Machine-learning estimates, not calculations

| crystal | space group | case | theory | remark | result |
|---|---|---|---|---|---|
| monoclinic HfO2 | P21/c | K on Hf's site next to a vacancy of O | ML-predicted HSE06 hybrid DFT | shallow levels aren't counted | transition level above valence band (+2/+1) 0.53 eV |
| germanium | - | S–Zn complex (S_Ge–Zn_Ge) | ML-HSE06 hybrid DFT | - | binding energy (positive if they attract) (S_Ge(+2) + Zn_Ge(-2) → S_Ge–Zn_Ge(0)) 1.73 eV |
| TiC | Fm-3m | Ge migration by the vacancy mechanism, rock-salt, on Ti's site, paired with a vacancy of Ti | ML-predicted r2SCAN meta-GGA | - | migration barrier 4.38 eV |
| indium gallium zinc oxide | No. 10 | F–Ti complex (F_O–Ti_Ga), modeled as an ordered alloy | ML-estimated HSE06 hybrid DFT | - | binding energy (positive if they attract) (Fermi level at mid-gap) -0.38 eV |
| 2H-moly disulfide | No. 194 | Y–vacancy complex (Y_Mo–V_Mo) | estimated HSE06 hybrid DFT | shallow levels aren't counted | transition level above valence band (-2/-3) 0.97 eV |
| diamond cubic Si | Fd-3m | Li on Si's site next to Te on Si's site | surrogate HSE06 hybrid DFT | shallow levels aren't counted | transition level above valence band (+1/0) 0.76 eV |
| aluminium nitride | - | P–Sc complex (P_N–Sc_Al) | surrogate HSE06 hybrid DFT | shallow levels aren't counted | transition level above valence band (+3/+2) 0.37 eV |
| zirconium(IV) silicate | No. 141 | Li–Sc complex (Li_Si–Sc_Si) | surrogate HSE06 hybrid DFT | shallow levels aren't counted | transition level above valence band (+1/0) 0.9 eV |
| theta-Al2O3 | C2/m | interstitial K next to interstitial vanadium (V, which isn't a vacancy) | ML-predicted HSE06 hybrid DFT | shallow levels aren't counted | transition level below conduction band (+1/0) 1.05 eV |
| α-quartz GeO2 | P3121 | Cd on Ge's site next to Nb on Ge's site | surrogate HSE06 hybrid DFT | - | binding energy (positive if they attract) (Cd_Ge(+1) + Nb_Ge(+1) → Cd_Ge–Nb_Ge(+2)) 0.11 eV |
| gallium mononitride | - | F–Mn complex (F_N–Mn_i) | ML-HSE06 hybrid DFT | - | binding energy (positive if they attract) (Fermi level at the conduction band's bottom) 1 eV |
| alpha-quartz silicon(IV) oxide | - | K–Li complex (K_i–Li_i) | ML-estimated HSE06 hybrid DFT | - | binding energy (positive if they attract) (K_i(-1) + Li_i(+1) → K_i–Li_i(0)) 2.09 eV |
| copper | - | Cu-vacancy-assisted migration of Cu-site P | estimated r2SCAN meta-GGA | - | migration barrier 0.88 eV |
| 4H-carborundum | No. 186 | As–Li complex (As_Si–Li_i) | ML-predicted HSE06 hybrid DFT | - | binding energy (positive if they attract) (As_Si(+1) + Li_i(-1) → As_Si–Li_i(0)) 0.98 eV |
| m-zirconium(IV) oxide | - | Nb–W complex (Nb_Zr–W_Zr) | ML-HSE06 hybrid DFT | - | binding energy (positive if they attract) (Fermi level at the conduction band's bottom) -0.08 eV |
| orthorhombic disilicon dinitride oxide | No. 36 | interstitial Ti diffusion, neutral | ML-HSE06 hybrid DFT | - | migration barrier 0.75 eV |